Estimates, from a fitted model

For Gd0.95Ta0.05: ML-estimated electrical resistivity ≈ 125 microhm-centimetres